Machine-learning estimates, not calculations

ML-r²SCAN+rVV10 gives NbAu2 (10-11) on top of Pd4Se (001) a work of separation per unit area of 3.4 J/m2.

ML-r²SCAN+rVV10 gives Hf2S (10-10) on top of Ta2AlC (0001) a work of separation per unit area of 3.6 J/m2.

ML-r²SCAN+rVV10 gives V3B4 (110) on top of PrSF (001) (remark: this method failed a lab check: work of separation) a work of separation per unit area of 1.5 J/m2.

ML-r²SCAN+rVV10 predicts that ZrAl3 (001) on top of NiAl (110) has a work of separation per unit area of 3 J/m2.

ML-r²SCAN+rVV10 predicts that MgAg (110) on top of Fe3O4 (110) has a work of separation per unit area of 1.6 J/m2.

ML-r²SCAN+rVV10 predicts that Au (110) on top of HgIn (10-14) has a work of separation per unit area of 2 J/m2.

ML-r²SCAN+rVV10 gives the Ta (110)–FeB-type ZrSi (111) interface (remark: this method has passed no lab check, and failed one on pairs that react) an interface separation energy of 4 J/m2.

ML-r²SCAN+rVV10 gives PbTe (100) on top of FeF2 (001) a work of separation per unit area of 1 J/m2.